Neural-network predictions for materials that may not exist (not first-principles results):

ML-r²SCAN predicts that V$_{\mathrm{Pb}}^{0}$ in Pb$_{3}$BiTe$_{2}$ in P$\bar{3}$m1 (lead chemical potential at its upper limit) has a defect formation enthalpy ΔH$_{f}$ of 0.57 eV.

ML-r²SCAN predicts that Mn$_{4}$SeS$_{3}$ in R3m has an electron effective mass m* of 2.31 m₀.

ML-r2SCAN+rVV10 with HSE06 band edges gives the rock salt-type NaCl(110)–Ag(001) interface a barrier height Φ$_{Bn}$ of 2.62 eV.

ML-r2SCAN+U predicts that Na$_{3}$Mn$_{2}$AsO$_{6}$ in C2/m (300 K) has a lattice contribution to thermal conductivity in the isotopically pure limit of 6.4 W/m·K.

ML-r²SCAN gives Sc5CBi2Sb in P4/mmm a shear modulus G of 42.7 GPa.

ML-HSE06 gives C on N's site in Li2SrCrN3 in Pbca (remark: further charges may be stable) a transition level ε(+/0) measured from the VBM of 0.24 eV.

ML-r2SCAN+rVV10 predicts that the TaSe$_{2}$/single-layer InSe junction has a work of separation without relaxation of 0.24 J m⁻².

ML-r²SCAN predicts that the (100) surface of Cu$_{2}$InSi$_{2}$As$_{3}$S$_{2}$ in Imm2 has a surface energy σ of 0.66 J m⁻².

ML-r²SCAN gives Y3Os on amorphous HfSiO4 (remark: a learned potential made the glass) an ideal work of separation with unrelaxed surfaces of 2.64 J m⁻².

ML-r2SCAN+rVV10 predicts that MgBe$_{3}$Te$_{3}$S in I$\bar{4}$2m has an average LTC at 300 K excluding isotope scattering, from r2SCAN Boltzmann transport calculations of 21.0 W/m·K.

ML-r²SCAN gives Mg$_{3}$RhIn in Cmcm a shear modulus G of 32.8 GPa.

ML-r²SCAN gives the (001) surface of La$_{2}$RhAl$_{4}$Si$_{2}$ in I4/mmm a work function of 2.11 eV.